A fitted model's guesses for real and hypothetical materials (not calculations):

[ML-HSE06] monoclinic InTaO4 [P2/c], tungsten substituting for tantalum (remark: further charges may be stable): (0/−1) acceptor level above the valence band = 4.57 eV
[ML-r²SCAN+rVV10] monoclinic Zn3P2S8(13-1) [C2]: ionization potential (IP) = 6.25 eV
[ML-r²SCAN] trigonal Ni3Te4 [P-3m1]: ΔHf = -0.21 eV atom⁻¹
[ML-r²SCAN] triclinic Hf3Nb3Ga3Mo8 [P-1]: modulus of rigidity (G) = 78 GPa